Formula, Functional, Remark, Valence band discontinuity ΔE_v (positive if higher in Al0.5625Ga0.4375As0.75P0.25) [eV]
"junction between Al0.5625Ga0.4375As0.75P0.25 and In0.4375Al0.5625As0.875Sb0.125, (001) orientation, at the in-plane lattice constant of Al0.0625Ga0.9375Sb", ML-HSE06 + SOC, this method failed a lab check, 0.05